Rough figures, taken from calculations and perturbed at random.

For reference, the approximate r²SCAN upper bound on the migration barrier (in all three dimensions) for C migration by the interstitial mechanism in ZrO2 (P21/c, monoclinic, charge -2) is about 2.2 eV.
If you need the transition level below conduction band (+1/0) for the (Hᵢ–Ca_Al) defect complex in wurtzite AlN (P6₃mc, No. 186), approximate HSE06 gives about 5.2 eV.
Going by approximate r²SCAN, the upper bound on the migration barrier (in all three dimensions) for germanium interstitial migration in ordered crystalline ZnGaInO₄ (doubly positive) should be 3.52 eV.
Evaluating the binding energy (positive if they attract) (between neutral defects) for the (O_N–B_N) defect complex in hexagonal BN with approximate HSE06 gives about 2.56 eV.
Based on approximate HSE06, the segregation energy (from the interior of Si) for thallium substituted for germanium or silicon at the interface of Ge grown on Si(111) (1.95·10¹⁴ at./cm²) is estimated at about -0.44 eV.
For substitutional B on the Ge site at the GaAs/Ge(110) interface (1.46·10¹⁴ at./cm²), the approximate HSE06 segregation energy (from the interior of Ge) is 0.1 eV.
According to approximate r2SCAN+rVV10 with HSE06 band edges, the electron barrier from the lower sheet into the upper for Mo0.75W0.25Te2 on PtTeS (remark: unreliable, as it has next to no gap) equals about 0.7 eV.
Approximate r²SCAN puts the migration barrier (in all three dimensions) for palladium interstitial migration in bixbyite In₂O₃ (doubly positive, unpaired electrons: 2) (remark: The lowest form's or the saddle's largest moves, in the smaller cell and then in HSE06, add up to over 0.8 Å, so HSE06's value is less sure; If the spin changes on the way, to 0 unpaired electrons, the barrier in r2SCAN could be as low as 1.35 eV; If the spin changes on the way, to 0 unpaired electrons, the barrier in HSE06 could be as low as 1.25 eV) at about 1.20 eV.
Q: What is the approximate r²SCAN segregation energy (from the interior of InP) for the N-on-As or N-on-P substitutional defect at the interface of In₀.₅Ga₀.₅As on (001) InP (1.43·10¹⁴ at./cm²)? A: about 0.00 eV.
For V_Mo-mediated Al_Mo diffusion in bcc Mo, the top of the highest hop in which the guest moves expected from approximate r²SCAN is about 0.55 eV.
For the (V_Sn–Ta_Sn) defect complex in rutile SnO₂ (P4₂/mnm, No. 136) (remark: the host may rearrange around Ta_Sn–v_Sn(0); Ta_Sn–v_Sn can rearrange into a lower defect; v_Sn(0) can rearrange into a lower defect; the host may rearrange around v_Sn(0); v_Sn can rearrange into a lower defect), the approximate HSE06 binding energy (positive if they attract) (between neutral defects) is about 2.8 eV.
Question: For F as an interstitial at the interface of In0.5Ga0.5As on InP(001) (1.43×10¹⁴ per cm²), what is the segregation energy (from the interior of In0.5Ga0.5As) in approximate r²SCAN? Answer: about -0.28 eV.
The value we adopt for the approximate r2SCAN (VASP, unrelaxed, k points: 3) segregation energy from the bulk of Al for Si in plane 5 (site 3, with 4 Si as neighbours) at a contact of amorphous Ti0.50Si0.50 on Si, wide sample 3 is -0.9 eV.
